Machine-learning estimates, not calculations

Formula  Case  Functional  Remark  Result
rutile GeO2  Na_i defect next to Na at an interstitial site  ML-predicted HSE06  -  binding energy associated with Na_i(+1) + Na_i(+1) + 2 e⁻ → Na_i–Na_i(0) -0.1 eV
monoclinic ZrO2  interstitial Si atoms carrying total charge +2  ML-estimated r2SCAN  -  migration barrier 2.57 eV
monoclinic HfO2  N_i-N_i pair  estimated HSE06  -  binding energy, neutral complex from neutral partners 1.87 eV
GaP  vanadium interstitial complexed with a substitutional O impurity at the P site  estimated HSE06  -  complex binding energy (O_{P}⁰ + vanadiumᵢ⁺ → (O_{P}-vanadiumᵢ)⁺, positive = bound) 1.04 eV
α-Al2O3  complex of Mg at a site normally held by Al and a single Mn atom replacing Al at nearest-neighbour separation  ML-estimated HSE06  -  Fermi-level-dependent binding energy at mid-gap -0.43 eV
α-quartz SiO2  Fe_Si-Li_i complex  estimated HSE06  shallow levels aren't counted  transition level above valence band (+1/0) 1.05 eV
3C-SiC  substitutional Pd on the C sublattice beside Al on the Si site  surrogate HSE06  shallow levels aren't counted  transition level for +3/+2 relative to the VBM 0.21 eV
Sc2O3  Nb_i carrying total charge +5, bixbyite  surrogate r2SCAN  -  migration barrier 2.48 eV